Rough figures, taken from calculations and perturbed at random

approximate HSE06 run on cadmium(II) telluride (CdTe), point defect Ag_{Cd} finished: transition level ε(0/-) measured from the VBM = 0 eV